Estimates for ideal, clean interfaces

Au(111)/CaTiO3(010) by ML-r2SCAN+rVV10 (remark: this method failed a lab check: work of separation) → interface separation energy 0.9 J/m^2
LaMg(110)/Ti5Se4(100) by ML-r2SCAN+rVV10 → interface separation energy 1.2 J/m^2
TaAs(101)/Pd7Se4(110) by ML-r2SCAN+rVV10 → interface separation energy 2.6 J/m^2
Cu(001) on Mo-ended SrMoO3(001) (cubic perovskite structure) by ML-r2SCAN+rVV10 (remark: this method has passed no lab check, and failed one on pairs that react) → work of interfacial separation per unit area 1.7 J/m^2
P-6m2 MoP(10-11) on P21212 Pd7Se4(010) by ML-r2SCAN+rVV10 → interface separation energy 2.8 J/m^2
Si-terminated FeSi-structured CoSi(111) covered by Ir(111) by ML-r2SCAN+rVV10 (remark: this method has passed no lab check, and failed one on pairs that react) → work of interfacial separation per unit area 4.1 J/m^2
R-3m RbYS2(10-14) on F-43m CuI(110) by ML-r2SCAN+rVV10 → interface separation energy 0.5 J/m^2
MgPd(111)/TiSe2(0001) by ML-r2SCAN+rVV10 → interface separation energy 1.3 J/m^2
Ba(110) on Al-ended Ta2AlC(0001) (211 MAX structure) by ML-r2SCAN+rVV10 (remark: this method has passed no lab check, and failed one on pairs that react) → work of interfacial separation per unit area 1.7 J/m^2
WN(0001)/WC(10-10) by ML-r2SCAN+rVV10 → interface separation energy 6.3 J/m^2
Fm-3m ZrO2(110) on Fm-3m Li2S(110) by ML-r2SCAN+rVV10 → interface separation energy 1 J/m^2
NbIr(110)/Ba2Bi2O5(100) by ML-r2SCAN+rVV10 (remark: this method failed a lab check: work of separation) → interface separation energy 1.9 J/m^2
VRh3(111)/K3Bi(0001) by ML-r2SCAN+rVV10 (remark: this method failed a lab check: work of separation) → interface separation energy 1.3 J/m^2
CuS2(100)/SiGe(110) by ML-r2SCAN+rVV10 (remark: this method failed a lab check: work of separation) → interface separation energy 1.3 J/m^2
Nb5Si3(100)/YZn(100) by ML-r2SCAN+rVV10 → interface separation energy 3.2 J/m^2
PdTe(0001)/BaAgSb(0001) by ML-r2SCAN+rVV10 (remark: this method failed a lab check: work of separation) → interface separation energy 1.1 J/m^2
Pm-3m LaPd3(100) on Im-3m Nb(110) by ML-r2SCAN+rVV10 → interface separation energy 4.3 J/m^2
Ti2N(110)/Rh(111) by ML-r2SCAN+rVV10 → interface separation energy 5.3 J/m^2
CaAg(111)/MoP2(010) by ML-r2SCAN+rVV10 → interface separation energy 1.8 J/m^2
Fm-3m TiC(100) on P4/mmm FePt(001) by ML-r2SCAN+rVV10 → interface separation energy 3.7 J/m^2
Pa-3 PdSb2(111) on Pm-3m MgAg(110) by ML-r2SCAN+rVV10 → interface separation energy 1.9 J/m^2
MoP(10-10)/LaMg2(111) by ML-r2SCAN+rVV10 → interface separation energy 3.1 J/m^2
Im-3m Mo(111) on Pnma CaTiO3(010) by ML-r2SCAN+rVV10 (remark: this method failed a lab check: work of separation) → interface separation energy 2.4 J/m^2
Al(100)/SrWO4(112) by ML-r2SCAN+rVV10 (remark: this method failed a lab check: work of separation) → interface separation energy 0.6 J/m^2
ZrO2(110) (polar orthorhombic hafnia type) covered by Co(0001) by ML-r2SCAN+rVV10 (remark: this method failed a lab check: a work of adhesion's change between two substrates) → work of interfacial separation per unit area 1.7 J/m^2
NdHg(111)/Pd2Si(11-21) by ML-r2SCAN+rVV10 → interface separation energy 2.5 J/m^2
P2/c MgWO4(010) on P63mc AlN(10-10) by ML-r2SCAN+rVV10 → interface separation energy 2 J/m^2
FeNi3(110)/InF3(01-12) by ML-r2SCAN+rVV10 (remark: this method failed a lab check: work of separation) → interface separation energy 1.3 J/m^2
PdCu3(100)/BaSnO3(100) by ML-r2SCAN+rVV10 (remark: this method failed a lab check: work of separation) → interface separation energy 1.9 J/m^2
P4/mmm FePt(100) on I41/amd Sn(101) by ML-r2SCAN+rVV10 → interface separation energy 3.4 J/m^2
Nb3Au(111)/Pt(111) by ML-r2SCAN+rVV10 → interface separation energy 5.2 J/m^2
SrMg(100)/CsBr(100) by ML-r2SCAN+rVV10 (remark: this method failed a lab check: work of separation) → interface separation energy 0.3 J/m^2